Estimated by a model fitted to DFT

CrB-type YSi(010) covered by Co(0001)
functional: ML-predicted r²SCAN+rVV10
remark: this method has passed no lab check, and failed one on pairs that react
ideal work of separation (W_sep): 2.7 J m⁻²

orthorhombic Au₂O₃(100) on top of cubic KF(100)
functional: ML-predicted r²SCAN+rVV10
separation work: 0.5 J m⁻²

hexagonal BeO(101̄0) on top of monoclinic In₂Si₂O₇(010)
functional: ML-predicted r²SCAN+rVV10
separation work: 0.9 J m⁻²

cubic TiTc(100) on top of cubic LuIr₂(110)
functional: ML-predicted r²SCAN+rVV10
separation work: 5 J m⁻²

Au(001) on ReB2(11−20) (rhenium diboride structure)
functional: ML-predicted r²SCAN+rVV10
remark: this method has passed no lab check, and failed one on pairs that react
ideal work of separation (W_sep): 3.1 J m⁻²

TiSi₂(010) (Cmcm) on top of tetragonal La₂O₂Te(102)
functional: ML-predicted r²SCAN+rVV10
remark: this method failed a lab check: work of separation
separation work: 1.2 J m⁻²

tetragonal Pt₂Si(112) on top of tetragonal InGaSb₂(100) [zincblende (110)]
functional: ML-predicted r²SCAN+rVV10
remark: this method failed a lab check: work of separation
separation work: 1.6 J m⁻²

cubic Nb₃Pt(100) on top of orthorhombic Sr₃As₄(110)
functional: ML-predicted r²SCAN+rVV10
remark: this method failed a lab check: work of separation
separation work: 2.8 J m⁻²

Cmcm Hf3AlN(001) on C2/c MgGeO3(11-1)
functional: ML-predicted r²SCAN+rVV10
remark: this method failed a lab check: work of separation
separation work: 2.3 J m⁻²

cubic LuMg(100) on top of hexagonal Ti₂AlN(0001)
functional: ML-predicted r²SCAN+rVV10
separation work: 3 J m⁻²

hexagonal MgB₂(0001) on top of cubic ScRh₃(111)
functional: ML-predicted r²SCAN+rVV10
separation work: 5 J m⁻²

rhombohedral MoB₂(101̄4) on top of cubic SnTe(111)
functional: ML-predicted r²SCAN+rVV10
remark: this method failed a lab check: work of separation
separation work: 1.3 J m⁻²

Fm-3m Na2O(111) on Fm-3m SrTe(100)
functional: ML-predicted r²SCAN+rVV10
separation work: 0.3 J m⁻²

Pm-3m MgAu(111) on I4/mcm V5Si3(101)
functional: ML-predicted r²SCAN+rVV10
separation work: 2.5 J m⁻²

Y-terminated aluminium diboride-type YB₂(0001) covered by Pt(111)
functional: ML-predicted r²SCAN+rVV10
remark: this method has passed no lab check, and failed one on pairs that react
ideal work of separation (W_sep): 4.8 J m⁻²

cubic PtAs₂(100) on top of cubic KCl(100)
functional: ML-predicted r²SCAN+rVV10
separation work: 0.2 J m⁻²